ML-r2SCAN predicts that a LaB6 contact to AlSb(110) has an interfacial energy γ of 1.26 J/m².
ML-r2SCAN predicts that Zr2Ag on InAlP2(110) has an interfacial energy γ of -1.05 J/m².
ML-r2SCAN gives a VPd2 contact to AlGaAs2(001) an interfacial energy γ of 0.37 J/m².
ML-r2SCAN gives a CuSe2 contact to GaN(0001) an interfacial energy γ of 1.14 J/m².
ML-r2SCAN predicts that a Gd contact to CdTe(001) has an interfacial energy γ of -2.01 J/m².
ML-r2SCAN gives a Ga contact to In2AsP(110) an interfacial energy γ of 0.48 J/m².
ML-r2SCAN predicts that an Y5Ge3 contact to InAlAs2(110) has an interfacial energy γ of -0.72 J/m².
ML-r2SCAN predicts that W on CdZnTe2(110) has an interfacial energy γ of 2.11 J/m².
ML-r2SCAN predicts that a VPt3 contact to InAlAs2(001) has an interfacial energy γ of 0.37 J/m².
ML-r2SCAN gives a NbAl3 contact to AlP(110) an interfacial energy γ of 1.45 J/m².
ML-r2SCAN predicts that PdTe2 on CdS(10-10) has an interfacial energy γ of 0.65 J/m².
ML-r2SCAN predicts that a VP contact to AlGaN2(0001) has an interfacial energy γ of 1.34 J/m².
ML-r2SCAN predicts that Ta3Sn on GaN(0001) has an interfacial energy γ of 0.43 J/m².
ML-r2SCAN predicts that a PtSn contact to 3C-SiC(001) has an interfacial energy γ of 1.16 J/m².
ML-r2SCAN gives La2Ni3 on Ga2AsSb(110) an interfacial energy γ of -1.59 J/m².
ML-r2SCAN gives a Ca3Au contact to SiGe(110) an interfacial energy γ of -0.29 J/m².
ML-r2SCAN gives Os on CdZnTe2(110) an interfacial energy γ of 2.10 J/m².
ML-r2SCAN predicts that a CoZn13 contact to c-BN(001) has an interfacial energy γ of 4.50 J/m².
ML-r2SCAN gives ScZn on α-Ga2O3(11-20) an interfacial energy γ of -5.25 J/m².
ML-r2SCAN gives a MgAu contact to ZnSe(001) an interfacial energy γ of 0.15 J/m².
ML-r2SCAN predicts that a RhGe contact to Ge(111) has an interfacial energy γ of 0.80 J/m².
ML-r2SCAN gives a Nb5Si3 contact to GaP(001) an interfacial energy γ of 1.02 J/m².
ML-r2SCAN gives an ErAu2 contact to InAs(110) an interfacial energy γ of 0.32 J/m².
ML-r2SCAN gives a LaSn3 contact to 4H-SiC(000-1) an interfacial energy γ of 1.45 J/m².
ML-r2SCAN gives a WB contact to diamond(110) an interfacial energy γ of 4.46 J/m².
ML-r2SCAN predicts that a Re2P contact to 4H-SiC(0001) has an interfacial energy γ of 1.93 J/m².
ML-r2SCAN predicts that a MoAl5 contact to AlGaAs2(001) has an interfacial energy γ of 1.09 J/m².
ML-r2SCAN predicts that TiNi on InAlAs2(001) has an interfacial energy γ of 0.25 J/m².
ML-r2SCAN gives a Co2Si contact to 3C-SiC(110) an interfacial energy γ of 2.40 J/m².
ML-r2SCAN predicts that a ScNi contact to InAs(001) has an interfacial energy γ of -0.53 J/m².
ML-r2SCAN gives a ZrVSi contact to AlAs(001) an interfacial energy γ of 0.36 J/m².
ML-r2SCAN predicts that a ScZn contact to Si(001), with segregated La has an interfacial energy γ of -0.12 J/m².